Estimates for ideal, clean interfaces

At the ML-predicted r2SCAN+rVV10 level, a VIr3(110) [Pm-3m]/SrPd2(110) [Fd-3m] stack shows a work per unit area to separate the interface into two free surfaces of 3.96 J/m^2.
According to ML-predicted r2SCAN+rVV10, a calcium hydride bromide (001) [P4/nmm]/strontium disulfide (112) [I4/mcm] stack has a work per unit area to separate the interface into two free surfaces of 0.26 J/m^2.
According to ML-predicted r2SCAN+rVV10, a niobium gallium carbide (0001) [P63/mmc]/SrSn(001) [Cmcm] stack has a work per unit area to separate the interface into two free surfaces of 2.06 J/m^2.
At the ML-predicted r2SCAN+rVV10 level, a Nb3B4(001) [Immm]/samarium oxysulfide (01-11) [P-3m1] stack (remark: this method failed a lab check: work of separation) shows a work per unit area to separate the interface into two free surfaces of 2.14 J/m^2.
According to ML-predicted r2SCAN+rVV10, a titanium(0001) [P63/mmc]/calcium(111) [Fm-3m] stack has a work per unit area to separate the interface into two free surfaces of 2.1 J/m^2.
According to ML-predicted r2SCAN+rVV10, P63/mcm Zr5Si3(0001) on P63/m Si3N4(0001) (remark: this method failed a lab check: work of separation) has a work per unit area to separate the interface into two free surfaces of 3.99 J/m^2.
At the ML-predicted r2SCAN+rVV10 level, a titanium(0001) [P63/mmc]/potassium hydride (100) [Fm-3m] stack (remark: this method failed a lab check: work of separation) shows a work per unit area to separate the interface into two free surfaces of 0.81 J/m^2.
At the ML-predicted r2SCAN+rVV10 level, Cr(110) on MgWO4(−111) (wolframite structure) (remark: this method failed a lab check: a work of adhesion's change between two substrates) shows a reversible work per unit area to separate the interface into two free surfaces of 1.86 J/m^2.
At the ML-predicted r2SCAN+rVV10 level, the interface between lanthanum(001) and scheelite-structured calcium tungstate (112) (remark: this method failed a lab check: a work of adhesion's change between two substrates) shows a reversible work per unit area to separate the interface into two free surfaces of 1.19 J/m^2.
At the ML-predicted r2SCAN+rVV10 level, a hafnium disulfide (0001) [P-3m1]/zinc telluride (100) [F-43m] stack shows a work per unit area to separate the interface into two free surfaces of 0.28 J/m^2.
At the ML-predicted r2SCAN+rVV10 level, a LuRh2(111) [Fd-3m]/YNi2(111) [Fd-3m] stack shows a work per unit area to separate the interface into two free surfaces of 4.81 J/m^2.
According to ML-predicted r2SCAN+rVV10, a TiIr3(100) [Pm-3m]/Mo3Ge(100) [Pm-3n] stack has a work per unit area to separate the interface into two free surfaces of 4.94 J/m^2.
At the ML-predicted r2SCAN+rVV10 level, a TmTl(110) [Pm-3m]/Ir2Si(010) [Pnma] stack shows a work per unit area to separate the interface into two free surfaces of 3.52 J/m^2.
At the ML-predicted r2SCAN+rVV10 level, P-3m1 Sc2C(0001) on Fddd Ag2SO4(001) (remark: this method failed a lab check: work of separation) shows a work per unit area to separate the interface into two free surfaces of 2.97 J/m^2.
At the ML-predicted r2SCAN+rVV10 level, a barium titanate (010) [Amm2]/indium monosulfide (100) [Pnnm] stack shows a work per unit area to separate the interface into two free surfaces of 0.53 J/m^2.
According to ML-predicted r2SCAN+rVV10, a CdZnTe2(100) [P-4m2] [zincblende (110)]/lanthanum oxytelluride (103) [I4/mmm] stack has a work per unit area to separate the interface into two free surfaces of 0.59 J/m^2.
According to ML-predicted r2SCAN+rVV10, a scandium diboride (0001) [P6/mmm]/yttrium disilicide (11-20) [P6/mmm] stack has a work per unit area to separate the interface into two free surfaces of 3.28 J/m^2.
According to ML-predicted r2SCAN+rVV10, a cadmium bromide (0001) [P63mc]/KInTe2(110) [I4/mcm] stack has a work per unit area to separate the interface into two free surfaces of 0.19 J/m^2.
At the ML-predicted r2SCAN+rVV10 level, P-6m2 ZrTe(10-10) on P4/nmm BiOI(001) (remark: this method failed a lab check: work of separation) shows a work per unit area to separate the interface into two free surfaces of 0.24 J/m^2.
According to ML-predicted r2SCAN+rVV10, a TmTl(111) [Pm-3m]/copper diselenide (101) [Pnnm] stack has a work per unit area to separate the interface into two free surfaces of 3.02 J/m^2.
At the ML-predicted r2SCAN+rVV10 level, a niobium diarsenide (001) [C2/m]/LiPd(10-10) [P-6m2] stack shows a work per unit area to separate the interface into two free surfaces of 2.82 J/m^2.
According to ML-predicted r2SCAN+rVV10, a Zr5Te4(110) [I4/m]/lead(100) [Fm-3m] stack has a work per unit area to separate the interface into two free surfaces of 0.73 J/m^2.
According to ML-predicted r2SCAN+rVV10, a bismuth iridate (110) [Fd-3m]/nickel subsulfide (10-11) [R32] stack has a work per unit area to separate the interface into two free surfaces of 1.57 J/m^2.
At the ML-predicted r2SCAN+rVV10 level, a palladium(110) [Fm-3m]/rubidium telluride (110) [Fm-3m] stack (remark: this method failed a lab check: work of separation) shows a work per unit area to separate the interface into two free surfaces of 1.25 J/m^2.